Within ML-r2SCAN+rVV10, amorphous Hf6Cu94 (remark: a learned potential made the glass) is found to have a formation energy of 0.0 eV/atom.

Within ML-HSE06+SOC, In0.75Ga0.25As/GaAs0.875Sb0.125 on InP(001) (remark: this method failed a lab check) is found to have a hole barrier from the first layer into the second of -0.2 eV.

Within ML-DFT-r2SCAN, Ca2La2Zn4Ga4O15 (P212121) is found to have a bulk modulus of 135 GPa.

ordered CuSe0.2S0.8 (P-1, triclinic) was studied in ML-r2SCAN+rVV10, where its shear modulus equals 19 GPa.

1L α-In2Se3 (octahedral In down)/TiTe2 was studied in ML-r2SCAN+rVV10 with HSE06 band edges (remark: this method failed a lab check), where its electron barrier equals -0.1 eV.

trigonal MgBe2N2(10-11) contacted by tetragonal ZrSiSe(001) was studied in ML-r2SCAN+rVV10 with HSE06 band edges (remark: this method failed a lab check), where its electron barrier equals 4.7 eV.

Ba12Sr3La2MgPd11 (P42/mcm, tetragonal) was studied in ML-DFT-r2SCAN, where its energy of formation equals -0.5 eV per atom.

the Nb2NiSe6 bilayer was studied in ML-r2SCAN+rVV10 (remark: this method failed a lab check), where its work of separation equals 0.35 J/m².

Within ML-r2SCAN+rVV10 with HSE06 band edges, Immm CsS(011) on P42/nmc HfO2(101) is found to have a valence offset (film less substrate) of 3.8 eV.

The (100) surface plane of V4MoPt5 (P4/mmm, tetragonal) was studied in ML-RPBE, where its adsorption energy of C by RPBE equals 1.4 eV.

Within ML-DFT-r2SCAN, Sb5ON4 (Immm) is found to have a shear modulus of 31 GPa.

1L phosphorene/In(001) was studied in ML-r2SCAN+rVV10 with HSE06 band edges (remark: this method failed a lab check), where its electron barrier equals 0.3 eV.

Ir(111) in contact with Mo-terminated Mo2B(001) was studied in ML-r2SCAN+rVV10 (remark: this method failed a lab check), where its work of separation equals 6.0 J/m².

The (211) surface plane of HfVB4 (Pbam, orthorhombic) was studied in ML-DFT-r2SCAN, where its work function equals 4.4 eV.

Within ML-DFT-r2SCAN, Cs11ZnIn10Ag3 (P4/nnc, tetragonal) (remark: without LO-TO splitting) is found to have a top optical phonon of 198 cm⁻¹.

Within ML-r2SCAN+rVV10, amorphous 48.8TiO2–22Ta2O5–14.6SiO2–14.6BaO (mol%) (remark: a learned potential made the glass) is found to have a density of 5.5 g/cm³.